Estimated by a model fitted to DFT

Formula & Functional & Remark & Work of separation [J/m²] \\
\hline
Pd (111) bonded to VSi-terminated V3Si (001) & ML-predicted r2SCAN+rVV10 & this method has passed no lab check, and failed one on pairs that react & 4.95 \\
cubic YbHg (111) deposited on rhombohedral InSe (0001) & ML-predicted r2SCAN+rVV10 & this method failed a lab check: work of separation & 0.99 \\
tetragonal ZrAl3 (101) deposited on cubic TlBr (110) & ML-predicted r2SCAN+rVV10 & this method failed a lab check: work of separation & 0.88 \\
Fd-3m YPt2(110) on F-43m YNiSb(110) & ML-predicted r2SCAN+rVV10 & this method failed a lab check: work of separation & 2.61 \\
cubic Mg2Sn (110) deposited on cubic CaF2 (110) & ML-predicted r2SCAN+rVV10 & - & 0.71 \\
Sc (0001) bonded to rutile-type GeO2 (110) & ML-predicted r2SCAN+rVV10 & this method failed a lab check: a work of adhesion's change between two substrates & 3.59 \\
Pmmn Cu3Sn(100) on P212121 ZnO2H2(010) & ML-predicted r2SCAN+rVV10 & this method failed a lab check: work of separation & 1.13 \\
cubic Pd (100) deposited on hexagonal Ti3Al (10-10) & ML-predicted r2SCAN+rVV10 & - & 5.4 \\
rhombohedral Ti5Al2C3 (0001) deposited on cubic Rh2P (110) & ML-predicted r2SCAN+rVV10 & - & 4.53 \\
rhombohedral Ti5Al2C3 (0001) deposited on trigonal SrSb2O6 (11-20) & ML-predicted r2SCAN+rVV10 & this method failed a lab check: work of separation & 5.06 \\
rhombohedral KLaO2 (10-14) deposited on cubic CaO (100) & ML-predicted r2SCAN+rVV10 & - & 0.54 \\
hexagonal LaZn5 (11-21) deposited on tetragonal Ba2ZnN2 (101) & ML-predicted r2SCAN+rVV10 & this method failed a lab check: work of separation & 1.26 \\